# Output of a DFT surrogate for known or invented materials (not first-principles results)

TiTlN [P4/nmm, no. 129] / ML-r2SCAN meta-GGA / predicted band gap Eg: 0.00 eV
Hf3Y4O12 [P-1, no. 2], substitutional Zr on the Y site (ZrY) / ML-DD-RSH-CAM (remark: further charges may be stable) / (+/0) level relative to the valence band maximum: 6.40 eV